Estimates, from a fitted model

# ML-estimated electrical resistivity [μΩ cm]; ML-estimated compression modulus [GPa]; ML-estimated Debye characteristic temperature [kelvins]
SrPtAl: 36.0, 75, 230
Zn3In13Pt4: 22.0, 82, 210
Y5Pd2: 165, 57, 200
ScBGe: 31.9, 128, 570
CeB2: 47.0, 143, 550
SiIr0.16Pd1.84: 55, 180, 290
YbRh3C: 92, 214, 290
Hf5Si3: 65, 146, 350